Predictions of a model fitted to DFT for materials that may not exist (not first-principles results)

Formula  Space group  Method  Remark  Result
junction between PbZrO3 and KTaxSb1−xO3 (x = 0.75), strained to SrTiO3 (001)  -  an ML model of a dielectric-dependent hybrid + SOC  this method failed a lab check  conduction band discontinuity ΔE_c (positive if higher in KTa0.75Sb0.25O3) -0.31 eV
La2YTi2Al15Fe4  P-3m1  ML-r2SCAN  -  plasma frequency 2.06 eV